| Formula | Symmetry | Case | Method | Remark | Result |
|---|---|---|---|---|---|
| GdVCdBRh3 | P63mc | - | ML-r2SCAN | - | Fermi-level density of states 0.470 per eV per atom |
| PtNb6Mg5 | Immm | - | ML-r2SCAN | - | lowest principal unscreened plasma frequency 2.60 eV |
| Ir2Ga2ScLa10 | P2/m | - | ML-r2SCAN | - | ε_2 at 633 nm 20.7 |
| Pt8SbAs2 | C2/m | - | ML-r2SCAN | - | ΔH_f (incl. SOC) -0.16 eV/atom |
| In2CdGd | Cmcm | - | ML-r2SCAN | - | ρ × λ (best axis) 18.1 ×10⁻¹⁶ Ω m² |
| In6Hg2Sb | C2/m | - | ML-r2SCAN | - | Fermi-level density of states 0.403 per eV per atom |
| Hf8In6Sb9As3Pt36 | P4/mmm | - | ML-r2SCAN | - | bandgap calculated with spin–orbit coupling (SOC) 0.00 eV |
| In2Pb2S6 | P21/c | - | ML-r²SCAN+rVV10 | - | elastic tensor component C11 65 GPa |
| Hf3Sc | P63/mmc | - | ML-r2SCAN | - | (ρλ)_max (worst transport axis) 22.4 ×10⁻¹⁶ Ω m² |
| CoMnScGe2 | Pm-3m | - | ML-r2SCAN | - | elastic tensor component C11 191 GPa |
| SnAl2NiO6 | R3 | - | ML-r²SCAN+U | - | slope of ln(magnetic moment) vs. ln(volume) -0.01 |
| FeCdSrBaO6 | F-43m | - | ML-r²SCAN+U | - | C_abs/V of a small sphere in water (700–1350 nm) 9.8 μm²/μm³ |
| P42/n Zr3Si(100) on P4/nmm PrOCl(001) | - | - | ML-r²SCAN+rVV10 | - | shortest nearest-neighbour distance across the interface 2.58 angstrom |
| Pr2SCl2F8 | Pnma | at 300 K | ML-r²SCAN+rVV10 | - | lattice heat conductivity 1.21 W/(m K) |
| Ru2Cu9Hf6La11 | Imm2 | - | ML-r2SCAN | - | lowest plasmon energy 12.1 eV |
| ZnCd3Se4 | P-43m | Se self-interstitial, in the growth that favours it most | ML-r²SCAN+rVV10 with HSE06 band edges | further charges may be stable | formation energy at the VBM for charge state +1 1.18 eV |